Properties predicted by machine learning for materials that may not exist

R-3m CaCN2(11-20) on I-42d CuInSe2(101) was studied in ML-r2SCAN+rVV10 (remark: this method failed a lab check), where its interface separation energy equals 0.73 J m⁻².
P4/mmm K2PtCl4(111) on Fm-3m TbN(100) was studied in ML-r2SCAN+rVV10 (remark: this method failed a lab check), where its interface separation energy equals 0.50 J m⁻².